Values estimated by a neural network for possibly hypothetical materials (not first-principles results)

- a-Ga₀.₁₇Si₀.₂Sb₀.₄Te₀.₂₃: ML-r²SCAN+rVV10 (remark: a learned potential made the glass) energy of formation from the elements 0.0 eV per atom
- a-Hf₀.₄Ti₀.₃₅La₀.₂₅O₁.₈₇₅: ML-r²SCAN+rVV10 (remark: a learned potential made the glass) energy of formation from the elements -3.6 eV per atom
- a-Al₀.₈₈B₀.₁₂O₁.₅: ML-r²SCAN+rVV10 (remark: a learned potential made the glass) energy of formation from the elements -3.1 eV per atom
- amorphous Ta50Mg50 oxide: ML-r²SCAN+rVV10 (remark: a learned potential made the glass) energy of formation from the elements -3.0 eV per atom
- amorphous Fe₀.₆Ta₀.₁₂Bi₀.₀₃P₀.₂₅ alloy: ML-r2SCAN meta-GGA (remark: a learned potential made the glass) energy of formation from the elements -0.2 eV per atom
- a-Ge₀.₃₂Si₀.₁₈S₀.₅: ML-r²SCAN+rVV10 (remark: a learned potential made the glass) energy of formation from the elements -0.3 eV per atom
- a-SiZrOxNy (Si:Zr = 66:34, O:N = 65:35): ML-r²SCAN+rVV10 (remark: a learned potential made the glass) energy of formation from the elements -2.4 eV per atom
- a-SiAlOxNy (Si:Al = 60:40, O:N = 75:25): ML-r²SCAN+rVV10 (remark: a learned potential made the glass) energy of formation from the elements -2.5 eV per atom
- a-La₀.₅₃Hf₀.₄₃Si₀.₀₄O₁.₇₃₅: ML-r²SCAN+rVV10 (remark: a learned potential made the glass) energy of formation from the elements -3.7 eV per atom
- amorphous Hf₀.₅₃Nb₀.₃₉Si₀.₀₈ alloy: ML-r2SCAN meta-GGA (remark: a learned potential made the glass) energy of formation from the elements 0.0 eV per atom
- a-SiBOxNy (Si:B = 95:5, O:N = 32:68): ML-r²SCAN+rVV10 (remark: a learned potential made the glass) energy of formation from the elements -1.6 eV per atom
- a-Ti₀.₄₉Si₀.₄₁Te₀.₁O₂: ML-r²SCAN+rVV10 (remark: a learned potential made the glass) energy of formation from the elements -2.9 eV per atom
- a-Al₀.₆₆Ga₀.₃₄O₁.₅: ML-r²SCAN+rVV10 (remark: a learned potential made the glass) energy of formation from the elements -2.8 eV per atom
- a-Ta₀.₃₈Zr₀.₃₆Hf₀.₂₆O₂.₁₉: ML-r²SCAN+rVV10 (remark: a learned potential made the glass) energy of formation from the elements -3.4 eV per atom
- amorphous Ta72Sc22Hf6: ML-r2SCAN meta-GGA (remark: a learned potential made the glass) energy of formation from the elements 0.2 eV per atom
- a-Zr₀.₄₁Ti₀.₄Nb₀.₁₉O₂.₀₉₅: ML-r²SCAN+rVV10 (remark: a learned potential made the glass) energy of formation from the elements -3.4 eV per atom
- a-Sr₀.₅₅Hf₀.₄₅O₁.₄₅: ML-r²SCAN+rVV10 (remark: a learned potential made the glass) energy of formation from the elements -3.5 eV per atom
- amorphous Ta67B33: ML-r2SCAN meta-GGA (remark: a learned potential made the glass) energy of formation from the elements -0.2 eV per atom
- a-SiBiBWOxNy (Si:Bi:B:W = 61:20:12:7, O:N = 51:49): ML-r²SCAN+rVV10 (remark: a learned potential made the glass) energy of formation from the elements -1.7 eV per atom
- amorphous Ni₀.₄₂Fe₀.₃₁Zr₀.₁₂B₀.₁₅ alloy: ML-r2SCAN meta-GGA (remark: a learned potential made the glass) energy of formation from the elements -0.1 eV per atom
- a-Ge₀.₂₄Sb₀.₂₂Te₀.₅₄: ML-r²SCAN+rVV10 (remark: a learned potential made the glass) energy of formation from the elements 0.0 eV per atom
- amorphous Nb75Ni15Ba6Y4 oxide: ML-r²SCAN+rVV10 (remark: a learned potential made the glass) energy of formation from the elements -2.8 eV per atom
- a-Ge₀.₃Si₀.₃₆Se₀.₃₄: ML-r²SCAN+rVV10 (remark: a learned potential made the glass) energy of formation from the elements -0.1 eV per atom
- amorphous Fe₀.₆₇P₀.₃₃ alloy: ML-r2SCAN meta-GGA (remark: a learned potential made the glass) energy of formation from the elements -0.2 eV per atom
- a-Sn₀.₈₅B₀.₁₅O₁.₉₂₅: ML-r²SCAN+rVV10 (remark: a learned potential made the glass) energy of formation from the elements -1.8 eV per atom
- amorphous Bi45Zr37Hf18 oxide: ML-r²SCAN+rVV10 (remark: a learned potential made the glass) energy of formation from the elements -2.7 eV per atom
- amorphous W₀.₇₇Co₀.₀₇Si₀.₁₆ alloy: ML-r2SCAN meta-GGA (remark: a learned potential made the glass) energy of formation from the elements 0.2 eV per atom
- a-Hf₀.₄₇Si₀.₂₈Ti₀.₂₅O₂: ML-r²SCAN+rVV10 (remark: a learned potential made the glass) energy of formation from the elements -3.4 eV per atom
- amorphous Ni₀.₄₈Nb₀.₂₅Si₀.₂₇ alloy: ML-r2SCAN meta-GGA (remark: a learned potential made the glass) energy of formation from the elements -0.4 eV per atom
- a-Zr₀.₈₆Sr₀.₁₄O₁.₈₆: ML-r²SCAN+rVV10 (remark: a learned potential made the glass) energy of formation from the elements -3.6 eV per atom
- amorphous Te45Zr29Bi26 oxide: ML-r²SCAN+rVV10 (remark: a learned potential made the glass) energy of formation from the elements -1.9 eV per atom
- a-AlHfOxNy (Al:Hf = 55:45, O:N = 50:50): ML-r²SCAN+rVV10 (remark: a learned potential made the glass) energy of formation from the elements -2.4 eV per atom